Estimated by a model fitted to DFT

Compound & Functional & Work of interfacial separation [J m-2] \\
\hline
Cmc21 strontium bismuth tantalate (100)/P63mc lead iodide (0001) & ML-r2SCAN+rVV10 & 0.26 \\
Fd-3m HfMo2(111)/I4/mmm titanium trialuminide (001) & ML-r2SCAN+rVV10 & 4.67 \\